Estimated by a model fitted to DFT

| crystal | method | W_sep [J m-2] |
|---|---|---|
| YPtSb(110) grown on ZnF2(110) | surrogate r2SCAN+rVV10 | 1.3 |
| Tm2O2S(0001) grown on YVO4(100) | surrogate r2SCAN+rVV10 | 0.9 |